Estimates for ideal, clean interfaces

crystal, method, remark, work of separation [J/m²]
Ti2O3(0001) (R-3c) on a ZrSi2(010) (Cmcm) substrate, ML-r2SCAN+rVV10, -, 2.5
HfSi2(010) (Cmcm) on a TiGe2(111) (Fddd) substrate, ML-r2SCAN+rVV10, -, 2.7
TiGa3(101) (I4/mmm) on a V6Si5(010) (Ibam) substrate, ML-r2SCAN+rVV10, -, 3.3
P-3m1 Ta2C(0001) on P63/mmc Zr(10-10), ML-r2SCAN+rVV10, -, 4.8
ZrO2(11-1) (P2_1/c) on a CdO(100) (Fm-3m) substrate, ML-r2SCAN+rVV10, -, 1.1
NbN(100) (Fm-3m) on a RuAl(100) (Pm-3m) substrate, ML-r2SCAN+rVV10, -, 6.3
Cu(100) (Fm-3m) on a Ta3AlC2(0001) (P6_3/mmc) substrate, ML-r2SCAN+rVV10, -, 4.2
LaCuO2(01-12) (R-3m) on a ZrSe3(101) (P2_1/m) substrate, ML-r2SCAN+rVV10, -, 0.6
P6/mmm FeSn(10-10) on Im-3m W(110), ML-r2SCAN+rVV10, -, 3.2
Cu(110) (Fm-3m) on an Au(111) (Fm-3m) substrate, ML-r2SCAN+rVV10, -, 3
Nb3Se4(10-10) (P6_3/m) on an Al(100) (Fm-3m) substrate, ML-r2SCAN+rVV10, -, 1.5
TaIr3(100) (Pm-3m) on a Ni3N(0001) (P6_322) substrate, ML-r2SCAN+rVV10, -, 5.5
Pm-3m TiRe(100) on F-43m SiC(110), ML-r2SCAN+rVV10, this method failed a lab check: work of separation, 5.1
HoHg(100) (Pm-3m) on a Ra(110) (Im-3m) substrate, ML-r2SCAN+rVV10, -, 1.4
Au(111) on Pd2Si(0001) (Fe2P structure), ML-r2SCAN+rVV10, "this method has passed no lab check, and failed one on pairs that react", 2.3
Ti8C5(01-12) (R-3m) on a Fe(100) (Im-3m) substrate, ML-r2SCAN+rVV10, -, 3.4